Within ML-r2SCAN, the (211) surface of CuFe5 (P-1) is found to have a surface energy of 2.35 J/m2.
A (101̄0) slab of hexagonal Sr₂Ca₅AlSnN₂ (P6̄2m) was studied in ML-r²SCAN+rVV10, where its surface energy equals 0.80 J/m2.